Calculated results with some random noise added

Calculations on the O vacancy next to Sr substituting for Hf in HfO2 (Pca21) with approximate HSE06 yield a defect-pair binding energy for Sr_Hf(-2) + v_O(-2) → Sr_Hf–v_O(-4) of -0.31 eV. Calculations on La on Hf's site next to interstitial H in HfZrO4 (Pc) (an ordered alloy) with approximate HSE06 yield a binding energy (positive if they attract) (La_Hf(0) + H_i(+1) → La_Hf–H_i(+1)) of 0.18 eV.